{"formula": "Y2Rh", "sg": "Pnma, orthorhombic", "xc": "ML-r2SCAN meta-GGA", "resistivity at 300 K [μΩ cm]": 89}
{"formula": "LiRhZrO4", "sg": "Imma, orthorhombic", "xc": "ML-r2SCAN meta-GGA", "mean lattice thermal conductivity with one isotope of each element at 300 K by the Boltzmann equation in r2SCAN [W/(m K)]": 11.3}
{"formula": "amorphous Al81Cu16Zn3 oxide", "xc": "ML-r²SCAN+rVV10", "remark": "a learned potential made the glass", "Young's modulus [GPa]": 147}
{"formula": "Cs2Mg3Te4", "sg": "Ibam, orthorhombic", "case": "(001) facet", "xc": "ML-r2SCAN meta-GGA", "ionization potential [eV]": 3.27}
{"formula": "TiN(001) (rock salt type) with an Ag(111) overlayer", "xc": "ML-r²SCAN+rVV10", "remark": "this method failed a lab check", "work of separation [J/m²]": 1.39}
{"formula": "Cs2ZrSe3", "sg": "Cmcm", "xc": "ML-r²SCAN and r²SCAN+rVV10", "static dielectric constant": 10.5}
{"formula": "Mo2Rh3Ir3", "sg": "Pm, monoclinic", "case": "(Mo_Ir + Ir_Mo) defect complex, charge: 0", "xc": "ML-r2SCAN meta-GGA", "energy to exchange two nearby atoms [eV]": 0.36}
{"formula": "Ca4La2Bi5Te", "sg": "P2/c, monoclinic", "xc": "ML-r²SCAN+rVV10", "bulk modulus [GPa]": 42.0}